formula	method	remark	electron barrier [eV]
ML BiOBr/VTe2	ML-r²SCAN+rVV10 with HSE06 band edges	this method failed a lab check	-0.01
ML α-In2Se3 (tetrahedral In down)/TiC (100)	ML-r²SCAN+rVV10 with HSE06 band edges	this method failed a lab check	0.55
ML WSSe (S side down)/NiSi2 (110)	ML-r²SCAN+rVV10 with HSE06 band edges	this method failed a lab check	0.87
monolayer SnSe on Pd(110)	ML-r²SCAN+rVV10 with HSE06 band edges	this method failed a lab check	0.75
ML α-In2Se3 (octahedral In down)/Au (110)	ML-r²SCAN+rVV10 with HSE06 band edges	this method failed a lab check	-0.49
ML WSSe (S side down)/RhTe2	ML-r²SCAN+rVV10 with HSE06 band edges	this method failed a lab check	0.88
monolayer MoS2 on Tl(0001)	ML-r²SCAN+rVV10 with HSE06 band edges	this method failed a lab check	0.22
ML BiOCl/VTe2	ML-r²SCAN+rVV10 with HSE06 band edges	this method failed a lab check	0.18
monolayer WSe2 on VTe2	ML-r²SCAN+rVV10 with HSE06 band edges	this method failed a lab check	1.30
monolayer PbI2 on TiS2	ML-r²SCAN+rVV10 with HSE06 band edges	this method failed a lab check	1.69
monolayer GaSe on ZrTe2	ML-r²SCAN+rVV10 with HSE06 band edges	this method failed a lab check	1.62
ML MoSSe (S side down)/Ru (0001)	ML-r²SCAN+rVV10 with HSE06 band edges	this method failed a lab check	0.64